Estimated by a model fitted to DFT

P4/mmm FePd (101)/C2/m In₂Si₂O₇ (010) was studied in ML-r2SCAN+rVV10 (remark: this method failed a lab check: work of separation), where its work of separation equals 1.69 J/m2. Within ML-r2SCAN+rVV10, P6₃mc Ru₇B₃ (101̄0)/P3₁21 BeF₂ (101̄0) (remark: this method failed a lab check: work of separation) is found to have a work of separation of 0.94 J/m2.